# Learned estimates of DFT results for real and hypothetical materials

ML-r²SCAN with HSE06 band edges gives Sc-site Zr in Sc2Si2O7 (space group #227) (remark: further charges may be stable) a (0/1-) thermodynamic transition level above the valence band edge of 5.14 eV.

ML-HSE06 gives Y-site Sc in YOF (space group #14) (remark: further charges may be stable) a (0/1-) thermodynamic transition level above the valence band edge of 6.01 eV.

ML-r²SCAN with HSE06 band edges predicts that Ge-site Al in Ge(SeO3)2 (space group #14) (remark: further charges may be stable) has a (0/1-) thermodynamic transition level above the valence band edge of 1.37 eV.

ML-HSE06 gives antisite Si on the N sublattice in Na2Ti3SiN6 (space group #36) (remark: further charges may be stable) a (0/1-) thermodynamic transition level above the valence band edge of 1.59 eV.

ML-r²SCAN with HSE06 band edges predicts that O-site Cl in AgGeSbO5 (space group #15) (remark: further charges may be stable) has a (0/1-) thermodynamic transition level above the valence band edge of 2.24 eV.

ML-HSE06 gives Cu-site Tb in Cu2AlBS4 (space group #82) (remark: further charges may be stable; 4f levels left out) a (0/1-) thermodynamic transition level above the valence band edge of 2.67 eV.

ML-r2SCAN gives Si-site Ti in Si3N4 (space group #176) (remark: further charges may be stable) a (0/1-) thermodynamic transition level above the valence band edge of 3.70 eV.

ML-HSE06 gives K-site Nd in GeSb2K4 (space group #160) (remark: further charges may be stable; 4f levels left out) a (0/1-) thermodynamic transition level above the valence band edge of 1.15 eV.

ML-r²SCAN with HSE06 band edges gives a Cl monovacancy in BaClF (space group #129) (remark: further charges may be stable) a (0/1-) thermodynamic transition level above the valence band edge of 6.48 eV.

ML-HSE06 gives interstitial H in Sr4RhTaO8 (space group #65) (remark: further charges may be stable) a (0/1-) thermodynamic transition level above the valence band edge of 2.61 eV.

ML-HSE06 predicts that antisite Pd on the Zn sublattice in La2ZnPdO6 (space group #14) (remark: further charges may be stable) has a (0/1-) thermodynamic transition level above the valence band edge of 2.58 eV.

ML-DD-RSH-CAM predicts that Si-site Mn in TiFeRuSi (space group #216) (remark: further charges may be stable) has a (0/1-) thermodynamic transition level above the valence band edge of 0.28 eV.